Neural-network predictions for possibly hypothetical materials:

Calculations on the PbHfO3/NaSbO3 heterojunction (substrate: Ba0.5Sr0.5TiO3(001)) with an ML model of a dielectric-dependent hybrid + spin-orbit coupling (remark: this method failed a lab check) yield a ΔE_v (first layer relative to the second layer) of 1.5 eV.